Q: What does an ML model of a dielectric-dependent hybrid + spin-orbit coupling give for β-Al1.5Ga0.5O3/β-Ga2O3 on β-Ga2O3(010) (remark: this method failed a lab check)?
A: The valence-band edge of β-Al$_{1.5}$Ga$_{0.5}$O$_3$ above that of β-Ga$_2$O$_3$ is -0.12 eV.

Q: What does an ML model of a dielectric-dependent hybrid + spin-orbit coupling give for a Sr$_x$Ca$_{1-x}$SnO$_3$ (x = 0.5)/CaSnO$_3$ heterostructure, (001) orientation, at the in-plane lattice constant of LSAT (remark: this method failed a lab check)?
A: The valence-band edge of Sr$_{0.5}$Ca$_{0.5}$SnO$_3$ above that of CaSnO$_3$ is 0.07 eV.

Q: What does an ML model of a dielectric-dependent hybrid + spin-orbit coupling give for a NaNbO$_3$/CaSn$_x$Ge$_{1-x}$O$_3$ (x = 0.5) heterostructure, (001) orientation, at the in-plane lattice constant of PbTiO$_3$ (remark: this method failed a lab check)?
A: The valence-band edge of NaNbO$_3$ above that of CaSn$_{0.5}$Ge$_{0.5}$O$_3$ is 0.47 eV.

Task: estimate the ML model of a dielectric-dependent hybrid + spin-orbit coupling result for a β-Al$_{0.25}$In$_{0.25}$Ga$_{1.5}$O$_3$/β-Al$_x$In$_{1-x}$GaO$_3$ (x = 0.5) heterostructure, (010) orientation, at the in-plane lattice constant of β-AlIn$_{0.25}$Ga$_{0.75}$O$_3$ (remark: this method failed a lab check).
Answer: valence-band edge of β-Al$_{0.25}$In$_{0.25}$Ga$_{1.5}$O$_3$ above that of β-Al$_{0.5}$In$_{0.5}$GaO$_3$ -0.21 eV

Task: estimate the ML model of a dielectric-dependent hybrid + spin-orbit coupling result for a β-(Al$_x$Ga$_{1-x}$)$_2$O$_3$ (x = 0.625)/β-(In$_x$Ga$_{1-x}$)$_2$O$_3$ (x = 0.125) heterostructure, (001) orientation, at the in-plane lattice constant of β-Al$_{0.25}$Ga$_{1.75}$O$_3$ (remark: this method failed a lab check).
Answer: valence-band edge of β-Al$_{1.25}$Ga$_{0.75}$O$_3$ above that of β-In$_{0.25}$Ga$_{1.75}$O$_3$ -0.22 eV

Task: estimate the ML model of a dielectric-dependent hybrid + spin-orbit coupling result for a PbTi$_x$Ge$_{1-x}$O$_3$ (x = 0.25)/CaTiO$_3$ heterostructure, (001) orientation, at the in-plane lattice constant of CaTiO$_3$ (remark: this method failed a lab check).
Answer: valence-band edge of PbTi$_{0.25}$Ge$_{0.75}$O$_3$ above that of CaTiO$_3$ 1.02 eV

Task: estimate the ML model of a dielectric-dependent hybrid + spin-orbit coupling result for Ba0.5Sr0.5TiO3/SrTi0.75Ge0.25O3 on SrSnO3(001) (remark: this method failed a lab check).
Answer: valence-band edge of Ba$_{0.5}$Sr$_{0.5}$TiO$_3$ above that of SrTi$_{0.75}$Ge$_{0.25}$O$_3$ 0.08 eV

Task: estimate the ML model of a dielectric-dependent hybrid + spin-orbit coupling result for a CaHfO$_3$/CaZrO$_3$ heterostructure, (001) orientation, at the in-plane lattice constant of SrTiO$_3$ (remark: this method failed a lab check).
Answer: valence-band edge of CaHfO$_3$ above that of CaZrO$_3$ 0.03 eV

Task: estimate the ML model of a dielectric-dependent hybrid + spin-orbit coupling result for a β-Ga$_2$O$_3$/β-(Al$_x$Ga$_{1-x}$)$_2$O$_3$ (x = 0.75) heterostructure, (001) orientation, at the in-plane lattice constant of β-Al$_{1.25}$In$_{0.5}$Ga$_{0.25}$O$_3$ (remark: this method failed a lab check).
Answer: valence-band edge of β-Ga$_2$O$_3$ above that of β-Al$_{1.5}$Ga$_{0.5}$O$_3$ 0.28 eV

Q: What does an ML model of a dielectric-dependent hybrid + spin-orbit coupling give for a PbTiO$_3$/Ba$_{0.5}$Ca$_{0.5}$Hf$_{0.75}$Ge$_{0.25}$O$_3$ heterostructure, (001) orientation, at the in-plane lattice constant of NaNbO$_3$ (remark: this method failed a lab check)?
A: The valence-band edge of PbTiO$_3$ above that of Ba$_{0.5}$Ca$_{0.5}$Hf$_{0.75}$Ge$_{0.25}$O$_3$ is 1.55 eV.

Task: estimate the ML model of a dielectric-dependent hybrid + spin-orbit coupling result for a β-(In$_x$Ga$_{1-x}$)$_2$O$_3$ (x = 0.125)/β-(Al$_x$Ga$_{1-x}$)$_2$O$_3$ (x = 0.75) heterostructure, (001) orientation, at the in-plane lattice constant of β-Ga$_2$O$_3$ (remark: this method failed a lab check).
Answer: valence-band edge of β-In$_{0.25}$Ga$_{1.75}$O$_3$ above that of β-Al$_{1.5}$Ga$_{0.5}$O$_3$ 0.28 eV

Q: What does an ML model of a dielectric-dependent hybrid + spin-orbit coupling give for a LaGa$_x$Sc$_{1-x}$O$_3$ (x = 0.75)/LaScO$_3$ heterostructure, (001) orientation, at the in-plane lattice constant of PrScO$_3$ (remark: this method failed a lab check)?
A: The valence-band edge of LaGa$_{0.75}$Sc$_{0.25}$O$_3$ above that of LaScO$_3$ is 0.01 eV.

Task: estimate the ML model of a dielectric-dependent hybrid + spin-orbit coupling result for a LaScO$_3$/Ba$_x$Sr$_{1-x}$TiO$_3$ (x = 0.5) heterostructure, (001) orientation, at the in-plane lattice constant of KNbO$_3$ (remark: this method failed a lab check).
Answer: valence-band edge of LaScO$_3$ above that of Ba$_{0.5}$Sr$_{0.5}$TiO$_3$ -0.30 eV

Task: estimate the ML model of a dielectric-dependent hybrid + spin-orbit coupling result for a β-(Al$_x$Ga$_{1-x}$)$_2$O$_3$ (x = 0.625)/β-Al$_{0.75}$In$_{0.5}$Ga$_{0.75}$O$_3$ heterostructure, (001) orientation, at the in-plane lattice constant of β-Ga$_2$O$_3$ (remark: this method failed a lab check).
Answer: valence-band edge of β-Al$_{1.25}$Ga$_{0.75}$O$_3$ above that of β-Al$_{0.75}$In$_{0.5}$Ga$_{0.75}$O$_3$ -0.32 eV

Q: What does an ML model of a dielectric-dependent hybrid + spin-orbit coupling give for β-Al1.25In0.5Ga0.25O3/β-In0.25Ga1.75O3 on β-Ga2O3(010) (remark: this method failed a lab check)?
A: The valence-band edge of β-Al$_{1.25}$In$_{0.5}$Ga$_{0.25}$O$_3$ above that of β-In$_{0.25}$Ga$_{1.75}$O$_3$ is -0.11 eV.

Q: What does an ML model of a dielectric-dependent hybrid + spin-orbit coupling give for a SrSnO$_3$/BiGa$_x$Y$_{1-x}$O$_3$ (x = 0.5) heterostructure, (001) orientation, at the in-plane lattice constant of SrTiO$_3$ (remark: this method failed a lab check)?
A: The valence-band edge of SrSnO$_3$ above that of BiGa$_{0.5}$Y$_{0.5}$O$_3$ is -1.71 eV.

Task: estimate the ML model of a dielectric-dependent hybrid + spin-orbit coupling result for a KTa$_x$Sb$_{1-x}$O$_3$ (x = 0.5)/SrHf$_x$Ti$_{1-x}$O$_3$ (x = 0.25) heterostructure, (001) orientation, at the in-plane lattice constant of SrTiO$_3$ (remark: this method failed a lab check).
Answer: valence-band edge of KTa$_{0.5}$Sb$_{0.5}$O$_3$ above that of SrHf$_{0.25}$Ti$_{0.75}$O$_3$ -0.68 eV

Task: estimate the ML model of a dielectric-dependent hybrid + spin-orbit coupling result for a β-(Al$_x$In$_{1-x}$)$_2$O$_3$ (x = 0.625)/β-(Al$_x$Ga$_{1-x}$)$_2$O$_3$ (x = 0.125) heterostructure, (001) orientation, at the in-plane lattice constant of β-Ga$_2$O$_3$ (remark: this method failed a lab check).
Answer: valence-band edge of β-Al$_{1.25}$In$_{0.75}$O$_3$ above that of β-Al$_{0.25}$Ga$_{1.75}$O$_3$ -0.07 eV

Q: What does an ML model of a dielectric-dependent hybrid + spin-orbit coupling give for KTa0.25Nb0.75O3/SrSnO3 on Ba0.5Pb0.5TiO3(001) (remark: this method failed a lab check)?
A: The valence-band edge of KTa$_{0.25}$Nb$_{0.75}$O$_3$ above that of SrSnO$_3$ is 0.64 eV.

Q: What does an ML model of a dielectric-dependent hybrid + spin-orbit coupling give for a β-Al$_x$In$_{1-x}$GaO$_3$ (x = 0.75)/β-(Al$_x$In$_{1-x}$)$_2$O$_3$ (x = 0.75) heterostructure, (001) orientation, at the in-plane lattice constant of β-In$_{0.25}$Ga$_{1.75}$O$_3$ (remark: this method failed a lab check)?
A: The valence-band edge of β-Al$_{0.75}$In$_{0.25}$GaO$_3$ above that of β-Al$_{1.5}$In$_{0.5}$O$_3$ is 0.28 eV.

Task: estimate the ML model of a dielectric-dependent hybrid + spin-orbit coupling result for a β-Al$_{0.25}$In$_{0.5}$Ga$_{1.25}$O$_3$/β-(Al$_x$Ga$_{1-x}$)$_2$O$_3$ (x = 0.75) heterostructure, (010) orientation, at the in-plane lattice constant of β-AlGaO$_3$ (remark: this method failed a lab check).
Answer: valence-band edge of β-Al$_{0.25}$In$_{0.5}$Ga$_{1.25}$O$_3$ above that of β-Al$_{1.5}$Ga$_{0.5}$O$_3$ 0.37 eV

Task: estimate the ML model of a dielectric-dependent hybrid + spin-orbit coupling result for a Ca$_{0.5}$Pb$_{0.5}$Zr$_{0.5}$Hf$_{0.5}$O$_3$/KNbO$_3$ heterostructure, (001) orientation, at the in-plane lattice constant of SrTiO$_3$ (remark: this method failed a lab check).
Answer: valence-band edge of Ca$_{0.5}$Pb$_{0.5}$Zr$_{0.5}$Hf$_{0.5}$O$_3$ above that of KNbO$_3$ 1.17 eV

Task: estimate the ML model of a dielectric-dependent hybrid + spin-orbit coupling result for a PbTiO$_3$/LaGa$_x$Sc$_{1-x}$O$_3$ (x = 0.75) heterostructure, (001) orientation, at the in-plane lattice constant of YInO$_3$ (remark: this method failed a lab check).
Answer: valence-band edge of PbTiO$_3$ above that of LaGa$_{0.75}$Sc$_{0.25}$O$_3$ 1.12 eV

Task: estimate the ML model of a dielectric-dependent hybrid + spin-orbit coupling result for a K$_{0.5}$Na$_{0.5}$Ta$_{0.5}$Sb$_{0.5}$O$_3$/LaSc$_x$In$_{1-x}$O$_3$ (x = 0.25) heterostructure, (001) orientation, at the in-plane lattice constant of Ba$_{0.5}$Pb$_{0.5}$Hf$_{0.25}$Sn$_{0.75}$O$_3$ (remark: this method failed a lab check).
Answer: valence-band edge of K$_{0.5}$Na$_{0.5}$Ta$_{0.5}$Sb$_{0.5}$O$_3$ above that of LaSc$_{0.25}$In$_{0.75}$O$_3$ -0.35 eV